{"compound": "Ba2SmNbO6 (barium samarium niobate)", "space_group": "#225", "method": "ML-DFT-r2SCAN", "conduction-band effective mass [m0]": 0.72}
{"compound": "K3GeF7", "space_group": "Cm", "method": "ML-DFT-r2SCAN", "conduction-band effective mass [m0]": 0.69}
{"compound": "AgH4MoNS4", "space_group": "#82", "method": "ML-r²SCAN+rVV10", "conduction-band effective mass [m0]": 1.60}
{"compound": "C14H17N3Se3", "space_group": "#2", "method": "ML-r²SCAN+rVV10", "conduction-band effective mass [m0]": 3.8}
{"compound": "GeH4Te", "space_group": "#38", "method": "ML-r²SCAN+rVV10", "conduction-band effective mass [m0]": 0.40}
{"compound": "Li(NH3)2Br", "space_group": "C2/m", "method": "ML-r²SCAN+rVV10", "conduction-band effective mass [m0]": 0.44}
{"compound": "Ag2Br2HgSe", "space_group": "#36", "method": "ML-r²SCAN+rVV10", "conduction-band effective mass [m0]": 0.273}
{"compound": "FPSn2Sr6", "space_group": "#225", "method": "ML-DFT-r2SCAN", "conduction-band effective mass [m0]": 0.123}
{"compound": "Sr3Y3Mn3CuB4O19", "space_group": "P-1", "method": "ML-r²SCAN+U", "conduction-band effective mass [m0]": 2.47}
{"compound": "ordered CdTe0.25S0.75", "space_group": "#115", "method": "ML-HSE06 with spin-orbit coupling where it matters, over all directions", "conduction-band effective mass [m0]": 0.154}
{"compound": "Mg(BF4)(AsF6)", "space_group": "P-62m", "method": "ML-DFT-r2SCAN", "conduction-band effective mass [m0]": 1.04}
{"compound": "Cl4CuFrLuS4", "space_group": "#2", "method": "ML-r²SCAN+rVV10", "conduction-band effective mass [m0]": 11.0}
{"compound": "FeCuBi4F10", "space_group": "P3m1", "method": "ML-r²SCAN+U", "conduction-band effective mass [m0]": 0.73}
{"compound": "MgGa2SiO6", "space_group": "P-1", "method": "ML-DFT-r2SCAN", "conduction-band effective mass [m0]": 0.38}
{"compound": "Bi3CoHf3Rh2", "space_group": "#119", "method": "ML-DFT-r2SCAN", "conduction-band effective mass [m0]": 0.49}
{"compound": "C6H8RbN3O2", "space_group": "#4", "method": "ML-r²SCAN+rVV10", "conduction-band effective mass [m0]": 5.6}
{"compound": "ClO3RbU", "space_group": "#11", "method": "ML-DFT-r2SCAN", "conduction-band effective mass [m0]": 22.5}
{"compound": "C16H12Cl2O3", "space_group": "#9", "method": "ML-r²SCAN+rVV10", "conduction-band effective mass [m0]": 8.3}
{"compound": "Cs2AsTe3", "space_group": "P21/c", "method": "ML-r²SCAN+rVV10", "conduction-band effective mass [m0]": 0.89}
{"compound": "Cl5Cs6F", "space_group": "#12", "method": "ML-r²SCAN+rVV10", "conduction-band effective mass [m0]": 0.43}
{"compound": "GdBi3O6", "space_group": "I-42m", "method": "ML-r²SCAN+rVV10", "conduction-band effective mass [m0]": 0.57}
{"compound": "Ba2MoO6Y", "space_group": "#12", "method": "ML-r²SCAN+U", "conduction-band effective mass [m0]": 0.93}
{"compound": "CuTl2US4", "space_group": "P2/m", "method": "ML-r²SCAN+rVV10", "conduction-band effective mass [m0]": 4.2}
{"compound": "HgO5RuSr", "space_group": "#176", "method": "ML-DFT-r2SCAN", "conduction-band effective mass [m0]": 6.2}